Neural-network predictions for possibly hypothetical materials (not first-principles results).

According to ML-r²SCAN, the (10-11) surface of Mg2Sc15Si2Sn12Pd4 (P-3m1) has a surface energy of 1.17 J/m².
At the ML-r²SCAN level, crystalline RuZrC2 on amorphous Al2O3 with 4.5 O/nm² between them (remark: a learned potential made the glass) shows a unrelaxed work of separation of 2.49 J/m².